Estimates for ideal, clean interfaces

Calculations on orthorhombic ScGe(111)/cubic LaP(100) with ML-estimated r2SCAN+rVV10 (remark: this method failed a lab check: work of separation) yield a work of separation per unit area of 1.25 J/m2.
With ML-estimated r2SCAN+rVV10, we obtain for tetragonal V₃B₂(100)/cubic Ir(100) a work of separation per unit area of 6.17 J/m2.
Calculations on cubic NiMnSb(110)/monoclinic As₂Te₃(201) with ML-estimated r2SCAN+rVV10 (remark: this method failed a lab check: work of separation) yield a work of separation per unit area of 1.15 J/m2.
With ML-estimated r2SCAN+rVV10, we obtain for cubic Ir₂P(111)/cubic Pd₃Sn(100) a work of separation per unit area of 3.4 J/m2.
With ML-estimated r2SCAN+rVV10, we obtain for rhombohedral Sb(0001)/orthorhombic CsS(101) (remark: this method failed a lab check: work of separation) a work of separation per unit area of 0.21 J/m2.
With ML-estimated r2SCAN+rVV10, we obtain for hexagonal TaSi₂(10-11)/cubic Nb(111) a work of separation per unit area of 4.74 J/m2.
With ML-estimated r2SCAN+rVV10, we obtain for rhombohedral NaLuS₂(0001)/tetragonal Sr₂TiO₄(001) a work of separation per unit area of 0.66 J/m2.
With ML-estimated r2SCAN+rVV10, we obtain for trigonal SiTe₂(10-10)/tetragonal Na₄OI₂(001) (remark: this method failed a lab check: work of separation) a work of separation per unit area of 0.18 J/m2.